ML estimates for known or invented materials.

[ML-r²SCAN] Ru3ScGa4 (Pmmm): product of electrical resistivity ρ and carrier mean free path λ = 15.6 ×10⁻¹⁶ Ω m²
[ML-r²SCAN] Zr4InFe24Ru9Au (Cmmm): Young's modulus E = 188 GPa
[ML-HSE] MnCr2TeO8 (Cmmm): estimated smallest direct band-gap energy Eg,dir = 1.89 eV
[ML-r²SCAN] KLuZnF6 (P2_1/m): hole density-of-states effective mass = 12.4 m_e
[ML-r²SCAN] InAgSeSO6 (P212121): estimated smallest direct band-gap energy Eg,dir = 3.20 eV
[ML-r2SCAN+U+rVV10] Ti3PtO8 (R-3m): equivalent Debye temperature for the first phonon frequency moment = 753 K
[ML-r2SCAN+rVV10] cubic YNi2(111)/monoclinic CuAl(10-1): ΔΦ (film relative to the substrate) = -0.76 eV
[ML-r²SCAN] MgIn2SiAs4 (I-42m): wavenumber of the highest-lying longitudinal polar phonon = 395 cm⁻¹
[ML-r2SCAN shifted to the HSE06 gap] NaKTiO3 (C2/m): birefringence (λ = 589 nm) = 0.110
[ML-r²SCAN] La2WO6 (I4_1/acd): hydrostatic pressure coefficient of the energy gap = -35 meV/GPa
[ML-r²SCAN] Fr3MoF7 (R3): μ0M = 0.100 T
[ML-r2SCAN+rVV10] Fr2Cu2TePtCl8 (Fm-3m): estimated logarithmic volume derivative of the minimum direct bandgap = 0.86 eV
[ML-r2SCAN+rVV10] GeF4 (I-43m): centroid of the phonon DOS = 322 cm⁻¹
[ML-r²SCAN] Ga3GeSeS (P3m1): electronic DOS g(EF) = 0.192 per eV per atom
[ML-r2SCAN+rVV10] CsMgNpTe3 (Cmcm): estimated smallest direct band-gap energy Eg,dir = 1.19 eV
[ML-r²SCAN] FeOs2Ir (P4/mmm): interband ε2 at 2 eV = 44.3
[ML-r²SCAN] Sr2InSnN (P4/mmm): real permittivity ε′ at 633 nm = -2.5
[ML-r2SCAN+U] Ag2RhAlO4 (P-3m1): specific heat at constant volume at 298 K = 0.366 kJ/(kg K)
[ML-r²SCAN] Y5ScSi2 (I4/mcm): product of electrical resistivity ρ and carrier mean free path λ = 38.5 ×10⁻¹⁶ Ω m²
[ML-r2SCAN+rVV10 and r2SCAN] HgAl2Te4 (I-4): intensity of the strongest IR band = 653 km/mol
[ML-r²SCAN] La2Ag4In5 (Immm): electronic DOS g(EF) = 0.391 per eV per atom
[ML-r2SCAN+rVV10] CuRhSb4 (P6_3/mmc): Young's modulus E = 93 GPa
[ML-r²SCAN] SrIrS (Pnma): Young's modulus E = 103 GPa
[ML-r2SCAN+rVV10 shifted to the HSE06 gap] Al2GeS (I-42d): ordinary refractive index at 589 nm = 3.36
[ML-r2SCAN + SOC] K2AsTe3 (P2_1/c): linear spin-splitting coefficient of the conduction band = 0.0000 eV Å
[ML-r2SCAN+rVV10] C8H8Cl2S (P21): E(VB) − E(VB−1) = 0.000 eV
[ML-r2SCAN+rVV10] In8Se7 (P-3m1): elastic constant C12 = 25 GPa
[ML-r2SCAN+rVV10] Te9H10NO9Sm (P-1): elastic constant C33 = 45 GPa
[ML-r²SCAN] Ho2Rh (Pnma): elastic constant C33 = 106 GPa
[ML-r²SCAN] MnRhZr (Pnma): transport spin polarisation = 8 %
[ML-r²SCAN] Y2CuZnAs2O2 (P-4m2): Debye temperature θD = 339 K
[ML-r2SCAN+rVV10] a-La–Al–Hf–Zr–O (19.6 at.% La, 11.2 at.% Al, 4.6 at.% Hf, 3.1 at.% Zr and 61.5 at.% O) (remark: a learned potential made the glass): average coordination number of the cations = 6.01